Neural-network predictions for real and hypothetical materials (not calculations).

[ML-r2SCAN+U] CaRu2O5 in C2/c, neutral Ru vacancy, Ru-rich: defect formation energy = 2.7 eV
[ML-r²SCAN] V2W10Al13 in P4/mbm, neutral Al vacancy, Al-rich: defect formation energy = 1.6 eV